an ML model of a learned potential predicts that amorphous germanium-silicon-antimony-tellurium-selenium (22 at.% Ge, 18 at.% Si, 7 at.% Sb, 16 at.% Te and 37 at.% Se) has a density of 4.2 g/cm³.

an ML model of a learned potential predicts that amorphous Si59Sr28Al13 oxynitride with 34% N has a density of 3.3 g/cm³.

an ML model of a learned potential gives amorphous silicon-tellurium-selenium (11 at.% Si, 8 at.% Te and 81 at.% Se) a density of 3.9 g/cm³.

an ML model of a learned potential predicts that amorphous Al15.2La12.5Si10.2O62 has a density of 4.1 g/cm³.

an ML model of a learned potential predicts that amorphous Al18.8Ga11.6Y9.6O60 has a density of 3.9 g/cm³.

an ML model of a learned potential gives amorphous silicon-antimony-selenium (15 at.% Si, 17 at.% Sb and 68 at.% Se) a density of 4.2 g/cm³.

an ML model of a learned potential predicts that amorphous arsenic-antimony-selenium (40 at.% As, 13 at.% Sb and 47 at.% Se) has a density of 4.6 g/cm³.

an ML model of a learned potential gives amorphous arsenic-selenium (11 at.% As and 89 at.% Se) a density of 4.1 g/cm³.

an ML model of a learned potential predicts that amorphous silicon-selenium (6 at.% Si and 94 at.% Se) has a density of 3.9 g/cm³.

an ML model of a learned potential gives amorphous silicon-arsenic-tellurium-selenium (16 at.% Si, 3 at.% As, 73 at.% Te and 8 at.% Se) a density of 4.9 g/cm³.

an ML model of a learned potential gives melt-quenched amorphous MgSiSrAlOx (Mg:Si:Sr:Al = 51:24:13:12) a density of 3.1 g/cm³.

an ML model of a learned potential gives amorphous Al21.7Sr14.2Si5.8O58.3 a density of 3.4 g/cm³.

an ML model of a learned potential predicts that amorphous antimony-tellurium-selenium (18 at.% Sb, 59 at.% Te and 23 at.% Se) has a density of 5.7 g/cm³.

an ML model of a learned potential predicts that amorphous La28.2Ti12.1O45.9N13.7 has a density of 5.5 g/cm³.

an ML model of a learned potential gives amorphous Al59La41 oxynitride with 11% N a density of 4.6 g/cm³.

an ML model of a learned potential predicts that amorphous Si20.1La11.9Al4O64 has a density of 3.8 g/cm³.

an ML model of a learned potential predicts that amorphous Al18.1Si14.8Y4.1O63 has a density of 2.9 g/cm³.

an ML model of a learned potential gives amorphous silicon-arsenic-sulfur (22 at.% Si, 22 at.% As and 56 at.% S) a density of 2.2 g/cm³.

an ML model of a learned potential predicts that amorphous Te33.9O62.8N3.3 has a density of 4.7 g/cm³.

an ML model of a learned potential gives amorphous Ge22Al15.9O51N11.2 a density of 3.5 g/cm³.

an ML model of a learned potential predicts that amorphous Si26.3Y7Al3.7O51.7N11.3 has a density of 3.0 g/cm³.

an ML model of a learned potential gives amorphous germanium-silicon-antimony-tellurium-selenium (15 at.% Ge, 13 at.% Si, 25 at.% Sb, 40 at.% Te and 7 at.% Se) a density of 5.1 g/cm³.

an ML model of a learned potential gives amorphous Ge51Te17Se32 a density of 4.9 g/cm³.

an ML model of a learned potential gives amorphous Sc16.9Si13Mg9.4O60.7 a density of 3.2 g/cm³.

an ML model of a learned potential gives amorphous gallium-silicon-selenium-sulfur (6 at.% Ga, 13 at.% Si, 62 at.% Se and 19 at.% S) a density of 3.4 g/cm³.

an ML model of a learned potential predicts that amorphous germanium-tellurium-sulfur (26 at.% Ge, 15 at.% Te and 59 at.% S) has a density of 3.0 g/cm³.

an ML model of a learned potential gives amorphous Ca16Ta11.7Si11.3O46.9N14 a density of 4.9 g/cm³.

an ML model of a learned potential predicts that amorphous Si24Ge76 has a density of 4.6 g/cm³.

an ML model of a learned potential gives amorphous Si8As11Se81 a density of 3.9 g/cm³.

an ML model of a learned potential predicts that amorphous gallium-silicon-arsenic-tellurium (38 at.% Ga, 11 at.% Si, 3 at.% As and 48 at.% Te) has a density of 4.8 g/cm³.

an ML model of a learned potential gives amorphous Si26.6Ta5.4Mg3.9O51.3N12.8 a density of 3.4 g/cm³.

an ML model of a learned potential gives amorphous gallium-silicon-tellurium (14 at.% Ga, 10 at.% Si and 76 at.% Te) a density of 5.1 g/cm³.